The following values are all machine-learning estimates of the named functional's results, rather than calculations or measurements. Some random noise has been added.

Q: What is the estimated r2SCAN interfacial segregation energy for an extra Cl atom between lattice sites at the junction of La and Si(110) (remark: an idealized interface)? A: about -5.2 eV.
Question: For the nearest-neighbour configuration of P occupying one O site and a vacancy left by a missing O atom in MgO, what is the pair binding energy (energy of the isolated neutral defects minus that of the neutral pair) in estimated HSE06? Answer: 3.0 eV.
If estimated HSE06 is used for Co on the Si sublattice paired with a single S interstitial at nearest-neighbour distance in 4H-SiC, the resulting pairing energy (isolated neutral defects minus neutral pair, positive if bound) is 3.9 eV.
The estimated HSE06 binding energy (neutral pair relative to its separate neutral parts, positive if bound) for the O-on-P substitution paired with the Y-on-In substitution at nearest-neighbour distance in zinc-blende InP is about 1.2 eV.
